At the ML-r2SCAN+rVV10 level, amorphous Al62Mg26As12 oxide (remark: a learned potential made the glass) shows a ρ of 3.34 g/cm³.
At the ML-r2SCAN+rVV10 level, amorphous Si71La23Zr6 oxynitride with 35% N (remark: a learned potential made the glass) shows a ρ of 3.92 g/cm³.
According to ML-r2SCAN+rVV10, amorphous Sb4Se87Te9 (remark: a learned potential made the glass) has a ρ of 4.48 g/cm³.
According to ML-r²SCAN, tantalum-cobalt-boron amorphous alloy (87 at.% Ta, 9 at.% Co and 4 at.% B) (remark: a learned potential made the glass) has a ρ of 15.66 g/cm³.
At the ML-r2SCAN+rVV10 level, amorphous Hf/Zn/Sn-doped In2O3 (12 cation % Hf, 9 cation % Zn and 3 cation % Sn) (remark: a learned potential made the glass) shows a ρ of 7.16 g/cm³.
According to ML-r2SCAN+rVV10, a-Hf14.2Ge11.7Al10.6O55.3N8.3 (remark: a learned potential made the glass) has a ρ of 6.38 g/cm³.
At the ML-r2SCAN+rVV10 level, a-Zr15.5Ti15.2Ta2.3O67.1 (remark: a learned potential made the glass) shows a ρ of 5.05 g/cm³.
At the ML-r2SCAN+rVV10 level, a-Hf21.8Zr9.8Y3.5O57.8N7.1 (remark: a learned potential made the glass) shows a ρ of 8.05 g/cm³.
According to ML-r2SCAN+rVV10, amorphous Al71Si16Ga13 oxynitride with 44% N (remark: a learned potential made the glass) has a ρ of 3.35 g/cm³.
According to ML-r2SCAN+rVV10, a-Si35.9Ba4.4O26.9N32.8 (remark: a learned potential made the glass) has a ρ of 3.15 g/cm³.
At the ML-r2SCAN+rVV10 level, a-Si13.1Zr9La7.3Hf5.2O65.5 (remark: a learned potential made the glass) shows a ρ of 5.10 g/cm³.
At the ML-r2SCAN+rVV10 level, amorphous Se40Ga37Si23 oxide (remark: a learned potential made the glass) shows a ρ of 3.82 g/cm³.
According to ML-r2SCAN+rVV10, amorphous silicon-selenium-sulfur (28 at.% Si, 55 at.% Se and 17 at.% S) (remark: a learned potential made the glass) has a ρ of 3.05 g/cm³.
At the ML-r2SCAN+rVV10 level, amorphous Nb/Ge-doped TiO2 (14 cation % Nb and 10 cation % Ge) (remark: a learned potential made the glass) shows a ρ of 4.07 g/cm³.
At the ML-r2SCAN+rVV10 level, a-Si21.3Mg14.3Y7.8O32.2N24.3 (remark: a learned potential made the glass) shows a ρ of 3.41 g/cm³.
At the ML-r2SCAN+rVV10 level, a-Al17.2Y7.5Si7.5Ge5.2O62.5 (remark: a learned potential made the glass) shows a ρ of 3.64 g/cm³.